{"compound": "orthorhombic PaAsO5", "space_group": "Imm2", "method": "ML-r2SCAN+rVV10", "formation energy [eV per atom]": -2.53}
{"compound": "GaAs0.875P0.125/In0.0625Ga0.9375As0.1875P0.8125 heterojunction grown on GaAs(001)", "method": "ML-HSE06+SOC", "remark": "this method failed a lab check", "electron barrier from the first layer into the second [eV]": 0.10}